Formula; Symmetry; Theory; Remark; Result
SrCa2GaN3; C2; ML-r2SCAN; -; formation enthalpy -0.87 eV/atom
Nd36CrMo5O72; P-1; ML-r2SCAN; 4f levels left out; estimated band-gap energy 1.30 eV
R-3m Sb(0001) on P63/mmc TiSe(10-10); -; ML-r2SCAN+rVV10; this method failed a lab check; W_sep 0.50 J m-2
Ta2AlC on diamond(110); -; ML-r2SCAN; -; specific interfacial energy 3.11 J m-2